Output of a DFT surrogate for materials that may not exist

We ran ML-r2SCAN+rVV10 on a-Nb₀.₆₄Ag₀.₀₄Ge₀.₃₂ (remark: a learned potential made the glass) and found that its energy of formation from the elements is -0.2 eV atom⁻¹.
When a-W₀.₅₉Nb₀.₁₁Fe₀.₀₄B₀.₂₆ is calculated with ML-r²SCAN (remark: a learned potential made the glass), the energy of formation from the elements is 0.1 eV atom⁻¹.